Surrogate-model predictions

formula; functional; remark; result
P6/mmm NbAu2(11-20) grown on Cmc2_1 Ca3Ti2O7(100); surrogate r2SCAN+rVV10; this method failed a lab check: work of separation; ideal work of separation (W_sep) 1.54 J m⁻²
P6_3/mmc MnTe(10-12) grown on I4_1/a CaMoO4(101); surrogate r2SCAN+rVV10; -; ideal work of separation (W_sep) 0.59 J m⁻²
P6422 TaSi2(10-10) on P4/nmm InBi(001); surrogate r2SCAN+rVV10; -; ideal work of separation (W_sep) 1.22 J m⁻²
Pm-3m TiRu(100) grown on P4/mmm MnIr(112); surrogate r2SCAN+rVV10; -; ideal work of separation (W_sep) 4.77 J m⁻²
I4/mcm TiSb2(110) on I4/mcm Zr2Si(001); surrogate r2SCAN+rVV10; -; ideal work of separation (W_sep) 2.54 J m⁻²
P-6m2 MoC(11-20) grown on I4/mmm Ba2PbO4(110); surrogate r2SCAN+rVV10; this method failed a lab check: work of separation; ideal work of separation (W_sep) 2.9 J m⁻²
Im-3m Nb(110) on Cc Cu2GeSe3(010); surrogate r2SCAN+rVV10; this method failed a lab check: work of separation; ideal work of separation (W_sep) 2.96 J m⁻²
I4/mmm Pa(110) grown on P-3m1 ZrSe2(0001); surrogate r2SCAN+rVV10; this method failed a lab check: work of separation; ideal work of separation (W_sep) 1.93 J m⁻²
Im-3m Nb(110) grown on P-43m Cu3NbSe4(110); surrogate r2SCAN+rVV10; this method failed a lab check: work of separation; ideal work of separation (W_sep) 1.87 J m⁻²
P6_3/mmc Zn(0001) grown on I4/mcm W5Si3(110); surrogate r2SCAN+rVV10; -; ideal work of separation (W_sep) 2.92 J m⁻²
P2_13 CoSi(110) grown on Fm-3m Ni(111); surrogate r2SCAN+rVV10; -; ideal work of separation (W_sep) 3.82 J m⁻²
Pm-3m VIr3(111) grown on Fm-3m Ca(100); surrogate r2SCAN+rVV10; -; ideal work of separation (W_sep) 2.71 J m⁻²
Fm-3m ScB12(100) grown on Pmmn RuB2(110); surrogate r2SCAN+rVV10; -; ideal work of separation (W_sep) 3.33 J m⁻²
P-6m2 MoC(10-11) grown on P-3m1 Ti2O(01-11); surrogate r2SCAN+rVV10; -; ideal work of separation (W_sep) 3.62 J m⁻²
Fm-3m Co2MnSi(110) grown on I4/mcm Co2B(101); surrogate r2SCAN+rVV10; -; ideal work of separation (W_sep) 4.2 J m⁻²
P-62m Pt2Ge(11-21) grown on Fm-3m Ni(100); surrogate r2SCAN+rVV10; -; ideal work of separation (W_sep) 3.7 J m⁻²
P-6m2 MoP(10-10) grown on Pm-3m RbCaF3(110); surrogate r2SCAN+rVV10; this method failed a lab check: work of separation; ideal work of separation (W_sep) 0.52 J m⁻²
I4/mcm Zr2Ni(110) grown on Fm-3m HoS(100); surrogate r2SCAN+rVV10; -; ideal work of separation (W_sep) 2.11 J m⁻²
P6/mmm YCu5(0001) on P6/mmm LaCu2(10-10); surrogate r2SCAN+rVV10; -; ideal work of separation (W_sep) 2.95 J m⁻²
P6_3mc BeO(10-10) grown on C2/c SrAl4O7(100); surrogate r2SCAN+rVV10; -; ideal work of separation (W_sep) 0.97 J m⁻²
P6_3/mmc Ti(10-11) grown on Pm-3m YAg(110); surrogate r2SCAN+rVV10; -; ideal work of separation (W_sep) 2.79 J m⁻²
R-3c AlF3(01-12) grown on I4/mmm OsAl2(101); surrogate r2SCAN+rVV10; -; ideal work of separation (W_sep) 0.56 J m⁻²
I4/mmm Ca4Sb2O(001) grown on Fm-3m Cs2SnCl6(100); surrogate r2SCAN+rVV10; -; ideal work of separation (W_sep) 0.19 J m⁻²
Pca21 HfO2(100) on P4/nmm LiOH(001); surrogate r2SCAN+rVV10; -; ideal work of separation (W_sep) 1.09 J m⁻²
Pm-3m SrHg(100) grown on Pm-3n Nb3Sn(100); surrogate r2SCAN+rVV10; -; ideal work of separation (W_sep) 2.14 J m⁻²
P6/mmm TaB2(10-11) on Cmmm Nb5B6(010); surrogate r2SCAN+rVV10; -; ideal work of separation (W_sep) 3.98 J m⁻²
Mg(0001)/GaN(10−10) stack; surrogate r2SCAN+rVV10; this method failed its lab check; separation work 1.6 J m⁻²
Fm-3m LaBi(100) grown on P-3m1 MgBr2(0001); surrogate r2SCAN+rVV10; this method failed a lab check: work of separation; ideal work of separation (W_sep) 0.22 J m⁻²
C2/m Nb6C5(11-1) grown on Pm-3m LaZn(110); surrogate r2SCAN+rVV10; -; ideal work of separation (W_sep) 3.2 J m⁻²
Ag(001)/MoSi-terminated Mo3Si(001) stack; surrogate r2SCAN+rVV10; this method has passed no lab check, and failed one on pairs that react; separation work 2.31 J m⁻²
P4/mmm FePt(101) grown on R-3m RbDyO2(0001); surrogate r2SCAN+rVV10; this method failed a lab check: work of separation; ideal work of separation (W_sep) 0.41 J m⁻²
Pmmn Cu3Al(100) grown on P6_3/mcm Zr5Ge3(10-10); surrogate r2SCAN+rVV10; -; ideal work of separation (W_sep) 3.3 J m⁻²